These calculated values have been blurred a little, so none is exact

crystal & symmetry & case & functional & remark & result \\
\hline
polar orthorhombic HfO₂ & Pca2₁ & migration of the Ru interstitial, q = +1, unpaired electrons: 1 & approximate HSE06 hybrid DFT & - & migration barrier along [0 0 1] 2.56 eV \\
theta-Al₂O₃ & - & substitutional N impurity at the O site (N_O) & approximate HSE06 hybrid DFT & - & trap level Et − Ev (+2/+1) 0.38 eV \\
m-ZrO₂ & - & Ga-Ge pair (Ga_Zr–Ge_Zr) & approximate HSE06 hybrid DFT & the host may rearrange around Ga_Zr–Ge_Zr(+1) & trap depth Ec − Et (+1/0) 5.06 eV \\